Output of a DFT surrogate for materials that may not exist (not simulated directly).

Calculations on Sr2Pt2Ta intermetallic in Immm with ML-r2SCAN meta-GGA yield an imaginary part of the interband dielectric function at 2 eV of 14.
With ML-r2SCAN meta-GGA, we obtain for Y6LuTi5Nb2Zn22 in P-6m2 an imaginary part of the interband dielectric function at 2 eV of 19.
Calculations on Sr5Cd3 intermetallic in I4/mcm with ML-r2SCAN meta-GGA yield an imaginary part of the interband dielectric function at 2 eV of 7.
With ML-r2SCAN meta-GGA, we obtain for Ca7Ga6AgPd2Au4 in P3_121 an imaginary part of the interband dielectric function at 2 eV of 15.
Calculations on SiAl2 in Cmcm with ML-r2SCAN meta-GGA yield an imaginary part of the interband dielectric function at 2 eV of 31.
Calculations on CuPd2 in C2/m with ML-r2SCAN meta-GGA yield an imaginary part of the interband dielectric function at 2 eV of 18.
With ML-r2SCAN+rVV10, we obtain for the indium hafnium telluride InHf2Te4 in C2/m an imaginary part of the interband dielectric function at 2 eV of 9.
With ML-r2SCAN meta-GGA, we obtain for Ca2IrRuP2 in Pmc21 an imaginary part of the interband dielectric function at 2 eV of 16.
With ML-r2SCAN meta-GGA, we obtain for Sr3Au4Ir4 intermetallic in Immm an imaginary part of the interband dielectric function at 2 eV of 20.
With ML-r2SCAN meta-GGA, we obtain for MgPd2Ir intermetallic in Cmmm an imaginary part of the interband dielectric function at 2 eV of 18.
With ML-r2SCAN meta-GGA, we obtain for Tb3Co2Ir3 in Cmcm an imaginary part of the interband dielectric function at 2 eV of 24.
With ML-r2SCAN meta-GGA, we obtain for Au3SrCa intermetallic in Cmcm an imaginary part of the interband dielectric function at 2 eV of 11.
Calculations on ScNbCr2 in P4/mmm with ML-r2SCAN meta-GGA yield an imaginary part of the interband dielectric function at 2 eV of 22.
Calculations on Y4C2SbS in P-6m2 with ML-r2SCAN meta-GGA yield an imaginary part of the interband dielectric function at 2 eV of 10.
With ML-r2SCAN meta-GGA, we obtain for ThMgCuZn2 intermetallic in I-4m2 an imaginary part of the interband dielectric function at 2 eV of 18.
Calculations on V2AlCr intermetallic in P4/mmm with ML-r2SCAN meta-GGA yield an imaginary part of the interband dielectric function at 2 eV of 28.
With ML-r2SCAN meta-GGA, we obtain for the barium palladium germanide Ba2Pd6Ge in Fm-3m an imaginary part of the interband dielectric function at 2 eV of 15.
With ML-r2SCAN meta-GGA, we obtain for Mg6ScZn2Ni4 intermetallic in C2/m an imaginary part of the interband dielectric function at 2 eV of 20.
Calculations on FeNi4Ga6 intermetallic in Immm with ML-r2SCAN meta-GGA yield an imaginary part of the interband dielectric function at 2 eV of 17.
Calculations on Hf2FeCoGe5Pt3 in Amm2 with ML-r2SCAN meta-GGA yield an imaginary part of the interband dielectric function at 2 eV of 22.
With ML-r2SCAN+rVV10, we obtain for Ti2AsSe2 in R-3m an imaginary part of the interband dielectric function at 2 eV of 11.
Calculations on Hf7Ni7Pd12Au4 intermetallic in P3m1 with ML-r2SCAN meta-GGA yield an imaginary part of the interband dielectric function at 2 eV of 25.
With ML-r2SCAN meta-GGA, we obtain for HfCu4Sn intermetallic in F-43m an imaginary part of the interband dielectric function at 2 eV of 32.
Calculations on the iridium palladium hydride IrPdH2 in Pmc2_1 with ML-r2SCAN meta-GGA yield an imaginary part of the interband dielectric function at 2 eV of 15.
Calculations on Ti2NbMo intermetallic in F-43m with ML-r2SCAN meta-GGA yield an imaginary part of the interband dielectric function at 2 eV of 21.
Calculations on TbZn3 intermetallic in Cmcm with ML-r2SCAN meta-GGA yield an imaginary part of the interband dielectric function at 2 eV of 20.
Calculations on Ca2RhCu3 intermetallic in Cm with ML-r2SCAN meta-GGA yield an imaginary part of the interband dielectric function at 2 eV of 18.
Calculations on La5Ru2Ir intermetallic in I4/mcm with ML-r2SCAN meta-GGA yield an imaginary part of the interband dielectric function at 2 eV of 26.
With ML-r2SCAN meta-GGA, we obtain for Ca12Zn3Cu9Sb2As12 in Pmmn an imaginary part of the interband dielectric function at 2 eV of 10.
Calculations on Sr2NiRhGe2 in R3m with ML-r2SCAN+rVV10 yield an imaginary part of the interband dielectric function at 2 eV of 10.
Calculations on Ba2Pd6Ga intermetallic in R-3m with ML-r2SCAN meta-GGA yield an imaginary part of the interband dielectric function at 2 eV of 18.
Calculations on Mg2Np2IrPt6F in P-6m2 with ML-r2SCAN meta-GGA yield an imaginary part of the interband dielectric function at 2 eV of 21.